Values estimated by a neural network for real and hypothetical materials:

Crystal & Symmetry & System & Method & Remark & Result \\
\hline
BeF12N2 & Pca21 & - & ML-r2SCAN & - & predicted energy band gap 5.16 eV \\
ordered CuInTe$_{1.5}$S$_{0.5}$ & C2, No. 5 & Mg atom occupying a Cu lattice site, in the growth limit that most favours this defect & ML-r2SCAN+rVV10 with HSE06 band edges & further charges may be stable & formation energy ΔE$_{f}$ with the Fermi level at the center of the bandgap 0.85 eV \\
MgF$_{4}$ & P2$_{1}$/m, No. 11 & - & ML-r2SCAN & - & hole mass 5.7 mₑ \\
pyrochlore Bi$_{2}$Ru$_{2}$O$_{7}$(111) with an orthorhombic Sb$_{2}$S$_{3}$(100) overlayer & - & - & ML-r2SCAN+rVV10 & this method failed a lab check & ideal work of separation 0.74 J/m^2 \\